# Estimates from a network trained on simulations for possibly hypothetical materials

When GdAgSn intermetallic (F-43m, #216) is calculated with ML-DFT-r2SCAN, the interband ε2 at 1.5 eV is 21.